Estimates, from a fitted model

Columns: ML-estimated bulk modulus [GPa]; ML-estimated enthalpy of formation [eV/atom]; ML-estimated total thermal conductivity [W/(m K)]
Ca(NH)2, 34, -0.63, 7.9
Fe1.68Zr0.4F2.32, 90, -2.31, 2.22
Cd1 Si4 Sr2 Ti3 Zn4, 80, -0.46, 4.44
TmAlSi (I41md), 90, -0.62, 23.9
Pr0.57Ga0.43PO4 (C2221), 100, -2.96, 2.28
Ca6TiO8, 110, -3.33, 3.85
O7 Pt2 Sm2 (Fd-3m, No. 227), 210, -2.20, 5.6
K3 O26 Si1 Sm3 W6, 100, -2.71, 2.29
Cl3 Co2 F8 Rb2 Sb1, 25, -2.22, 1.07
C1 Er2 Ge4 N6, 120, -0.67, 4.78
Na0.0744LaMn0.8556Sb2, 59, -0.86, 6.4
F1 Lu1 O1 (R-3m, No. 166), 150, -4.18, 6.3
Sr1.8Mg0.2GeO4, 90, -2.84, 2.20
H3 Yb1, 56, -0.51, 5.2
O8 P1 Sc2 V1, 170, -3.13, 5.9
Ge0.82Sn0.18O2, 220, -1.96, 22.5
Zn0.3Cd0.7O, 140, -1.45, 6.2
NbS0.01N0.99, 290, -1.14, 58
Ce2 Ir1 Mg8 (P4/mmm, No. 123), 48, -0.23, 5.8
CeBi2Cd2, 47, -0.45, 3.25
MgCdS2, 60, -1.21, 5.8
Ba6 O6 Rb1 Sc1 Si3, 53, -2.27, 0.86
Ga136 K24, 45, -0.15, 20.3
Ga0.98Fe0.02HO2, 120, -1.80, 5.6
F4 Fe1 Mg1, 100, -3.15, 3.53
Ni1 O6 Pb1 Y2, 160, -2.52, 2.34
Mg1 Mn1 (Pm-3m, No. 221), 58, 0.01, 19.4
F9 Fe3 Y1, 90, -3.04, 1.95
CePSe4, 36, -1.07, 1.40
As2 Na1 Os2, 90, -0.18, 7.6
Dy1 Na3 S9 Si3, 28, -1.29, 1.05
Ca3 Fe1 O9 P2 (P-3m1, No. 164), 100, -2.98, 2.32